Estimated by a model fitted to DFT

## Fd-3m HfW2(100) on Pm-3m Cu3Au(100)
ML-predicted r2SCAN+rVV10 results
interfacial work of separation: 4.4 J m⁻²

## hexagonal LiO(0001) on top of trigonal Rb2PtC2(10-10)
ML-predicted r2SCAN+rVV10 results
interfacial work of separation: 1.3 J m⁻²

## trigonal Ni2In3(10-10) on top of trigonal Er2O2Se(0001)
ML-predicted r2SCAN+rVV10 results
remark: this method failed a lab check: work of separation
interfacial work of separation: 1 J m⁻²

## Li-terminated LiAlO2(101) (γ-LiAlO2 structure) with a La(001) overlayer
ML-predicted r2SCAN+rVV10 results
remark: this method failed a lab check: a work of adhesion's change between two substrates
interfacial work of separation: 0.8 J m⁻²

## cubic Ca3SnO(110) on top of tetragonal CuInSe2(110)
ML-predicted r2SCAN+rVV10 results
interfacial work of separation: 1.3 J m⁻²

## 1T-PtTe2(0001) on top of orthorhombic PtSi(011)
ML-predicted r2SCAN+rVV10 results
interfacial work of separation: 1 J m⁻²

## L12 CuAu3(110) on top of orthorhombic PdSe2(001)
ML-predicted r2SCAN+rVV10 results
remark: this method failed a lab check: work of separation
interfacial work of separation: 1.2 J m⁻²

## vacancy-ordered double perovskite Cs2ZrCl6(110) on top of rhombohedral Sr3P2O8(01-12)
ML-predicted r2SCAN+rVV10 results
interfacial work of separation: 0.4 J m⁻²

## Cr(110) on Sn-ended CaSnO3(010) (orthorhombic perovskite structure)
ML-predicted r2SCAN+rVV10 results
remark: this method failed a lab check: a work of adhesion's change between two substrates
interfacial work of separation: 3.4 J m⁻²

## hexagonal NbSe2(0001) on top of cubic VN(100)
ML-predicted r2SCAN+rVV10 results
interfacial work of separation: 1.3 J m⁻²

## Pm-3m FeRh(100) on R-3m CuInO2(11-20)
ML-predicted r2SCAN+rVV10 results
remark: this method failed a lab check: work of separation
interfacial work of separation: 2.5 J m⁻²

## R-3m CdCN2(01-12) on P21/m Zn3Mo2O9(001)
ML-predicted r2SCAN+rVV10 results
interfacial work of separation: 0.8 J m⁻²

## monoclinic TiO(001) on top of cubic VN(100)
ML-predicted r2SCAN+rVV10 results
interfacial work of separation: 2.1 J m⁻²

## orthorhombic Co2Si(101) on top of cubic SrMg(110)
ML-predicted r2SCAN+rVV10 results
interfacial work of separation: 2.6 J m⁻²

## tetragonal AgInSe2(110) on top of cubic BaSnO3(110)
ML-predicted r2SCAN+rVV10 results
interfacial work of separation: 1.2 J m⁻²

## cubic V3Si(110) on top of cubic TiN(100)
ML-predicted r2SCAN+rVV10 results
interfacial work of separation: 3.3 J m⁻²

## L12 NbIr3(100) on top of C15 YRh2(110)
ML-predicted r2SCAN+rVV10 results
interfacial work of separation: 4.5 J m⁻²

## Pm-3m ScAl3(110) on Pm-3m LaMg(110)
ML-predicted r2SCAN+rVV10 results
interfacial work of separation: 2.4 J m⁻²

## tetragonal Si3Ge(112) [diamond structure (110)] on top of cubic SnTe(110)
ML-predicted r2SCAN+rVV10 results
interfacial work of separation: 1.1 J m⁻²

## hexagonal NbN(10-10) on top of cubic CrN(100)
ML-predicted r2SCAN+rVV10 results
remark: this method failed a lab check: work of separation
interfacial work of separation: 3.7 J m⁻²

## cubic HfO2(111) on top of cubic Li2Se(111)
ML-predicted r2SCAN+rVV10 results
interfacial work of separation: 0.7 J m⁻²

## PtSi(011) (MnP structure) with a Cu(001) overlayer
ML-predicted r2SCAN+rVV10 results
remark: this method has passed no lab check, and failed one on pairs that react
interfacial work of separation: 2.9 J m⁻²

## fcc Pd(111) on top of tetragonal MnF2(110)
ML-predicted r2SCAN+rVV10 results
remark: this method failed a lab check: work of separation
interfacial work of separation: 0.8 J m⁻²

## rhombohedral NdAlO3(10-11) on top of orthorhombic BaSiO3(001)
ML-predicted r2SCAN+rVV10 results
interfacial work of separation: 1.2 J m⁻²

## cubic LuS(100) on top of hexagonal Re(10-10)
ML-predicted r2SCAN+rVV10 results
interfacial work of separation: 2.5 J m⁻²

## orthorhombic V3B4(110) on top of cubic MgPd(111)
ML-predicted r2SCAN+rVV10 results
interfacial work of separation: 3.1 J m⁻²

## orthorhombic Si2N2O(110) on top of chalcopyrite CuBS2(101)
ML-predicted r2SCAN+rVV10 results
interfacial work of separation: 1.2 J m⁻²

## D022 NbGa3(101) on top of zircon-type YVO4(100)
ML-predicted r2SCAN+rVV10 results
remark: this method failed a lab check: work of separation
interfacial work of separation: 0.9 J m⁻²

## hexagonal Sm(0001) on top of trigonal PtSe2(0001)
ML-predicted r2SCAN+rVV10 results
interfacial work of separation: 2.5 J m⁻²

## tetragonal AlGaAs2(112) [zincblende (110)] on top of perovskite YScO3(001)
ML-predicted r2SCAN+rVV10 results
interfacial work of separation: 1.8 J m⁻²

## P63/mmc Sr(0001) on P63mc CuI(0001)B
ML-predicted r2SCAN+rVV10 results
remark: this method failed a lab check: work of separation
interfacial work of separation: 1.1 J m⁻²

## fluorite CaF2(111) on top of tetragonal Na2HgO2(001)
ML-predicted r2SCAN+rVV10 results
interfacial work of separation: 0.4 J m⁻²